{"compound": "orthorhombic ZnSb(100) deposited on rhombohedral Al6Ge5(10-11)", "method": "ML-r²SCAN+rVV10 with HSE06 band edges", "valence-band edge of ZnSb above that of Al6Ge5 [eV]": 0.09}
{"compound": "cubic MgRh2O4(110) deposited on monoclinic ScTaO4(010)", "method": "ML-r²SCAN+rVV10 with HSE06 band edges", "valence-band edge of MgRh2O4 above that of ScTaO4 [eV]": 1.92}
{"compound": "F-43m ZnSe(111)A on Cmc21 Si2N2O(100)", "method": "ML-r²SCAN+rVV10 with HSE06 band edges", "valence-band edge of ZnSe above that of Si2N2O [eV]": 1.30}
{"compound": "P2/c GdTaO4(001) on Pa-3 PtP2(100)", "method": "ML-r²SCAN+rVV10 with HSE06 band edges", "remark": "4f levels left out", "valence-band edge of GdTaO4 above that of PtP2 [eV]": -3.28}